Approximate values from a learned model for real and hypothetical materials (not first-principles results)

| compound | functional | remark | electron barrier [eV] |
|---|---|---|---|
| amorphous Si1O0.44N1.04 on GaN | ML-r2SCAN with hybrid band edges | a learned potential made the glass; this method failed a lab check | 2.63 |